Surrogate-model predictions

Q: What does estimated HSE06 give for a complex of Nb substituting for Hf and interstitial Fe in monoclinic HfO2?
A: The charge-conserving binding energy for Nb_Hf(0) + Fe_i(0) → Nb_Hf–Fe_i(0) is 0.33 eV.